Estimates for ideal, clean interfaces

bcc Li(110) covered by C49 ZrSi2(001)
functional: ML-r²SCAN+rVV10
work of separation: 1.82 J/m²

α-Ti3AlC2(0001) covered by L10 NbIr(110)
functional: ML-r²SCAN+rVV10
work of separation: 4.99 J/m²

Ti(0001)/zinc blende-type SiC(110) interface
functional: ML-r²SCAN+rVV10
remark: this method failed its lab check
work of separation: 4.68 J/m²

orthorhombic Ir3Si4(100) covered by cubic AuZn(100)
functional: ML-r²SCAN+rVV10
work of separation: 2.77 J/m²

Cr(110)/zinc blende-type BN(110) interface
functional: ML-r²SCAN+rVV10
remark: this method failed its lab check
work of separation: 3.18 J/m²

cubic ScPtSb(110) covered by hexagonal Mg(0001)
functional: ML-r²SCAN+rVV10
remark: this method failed a lab check: work of separation
work of separation: 1.62 J/m²

bcc W(110) covered by cubic YbHg(111)
functional: ML-r²SCAN+rVV10
work of separation: 2.6 J/m²

R3m NiS(11-20) on P4/mmm NbIr(101)
functional: ML-r²SCAN+rVV10
work of separation: 3.05 J/m²

TiN(001)/NiSi(111) interface
functional: ML-r²SCAN+rVV10
remark: this method has passed no lab check, and failed one on pairs that react
work of separation: 1.99 J/m²

hexagonal Ho(10-11) covered by cubic LaTe(100)
functional: ML-r²SCAN+rVV10
work of separation: 1.3 J/m²

Zr(0001)/PbF2(110) interface
functional: ML-r²SCAN+rVV10
remark: this method failed a lab check: a work of adhesion's change between two substrates
work of separation: 2.48 J/m²

hexagonal YCu5(10-10) covered by pyrite-type CuS2(100)
functional: ML-r²SCAN+rVV10
work of separation: 2.84 J/m²

P4/mmm FePd(001) on P42/mnm CrO2(101)
functional: ML-r²SCAN+rVV10
work of separation: 3.36 J/m²

Pnma PdSi(011) on C2/m Al2O3(100)
functional: ML-r²SCAN+rVV10
remark: this method failed a lab check: work of separation
work of separation: 0.41 J/m²

Fm-3m Pt(110) on I41/a SrZnF4(001)
functional: ML-r²SCAN+rVV10
remark: this method failed a lab check: work of separation
work of separation: 0.81 J/m²

cubic BaSnO3(100) covered by hexagonal NbN(10-10)
functional: ML-r²SCAN+rVV10
remark: this method failed a lab check: work of separation
work of separation: 2.04 J/m²

Pb(001)/TaB(111) interface
functional: ML-r²SCAN+rVV10
remark: this method has passed no lab check, and failed one on pairs that react
work of separation: 1.82 J/m²

trigonal ZrS2(0001) covered by tetragonal NbAs(101)
functional: ML-r²SCAN+rVV10
remark: this method failed a lab check: work of separation
work of separation: 0.55 J/m²

orthorhombic GeSe(001) covered by MAX-phase Ti2AlN(0001)
functional: ML-r²SCAN+rVV10
remark: this method failed a lab check: work of separation
work of separation: 2.96 J/m²

cubic GaAs(100) covered by orthorhombic RuB2(110)
functional: ML-r²SCAN+rVV10
remark: this method failed a lab check: work of separation
work of separation: 1.72 J/m²

P63/mmc MoS2(0001) on R-3 MgPSe3(0001)
functional: ML-r²SCAN+rVV10
work of separation: 0.27 J/m²

orthorhombic YSi(010) covered by body-centered tetragonal In(101)
functional: ML-r²SCAN+rVV10
work of separation: 1.6 J/m²

P63/mmc V2AlC(0001) on Fd-3m HfMo2(110)
functional: ML-r²SCAN+rVV10
work of separation: 4.77 J/m²

Pm-3m NiAl(110) on Fm-3m La(110)
functional: ML-r²SCAN+rVV10
work of separation: 2.29 J/m²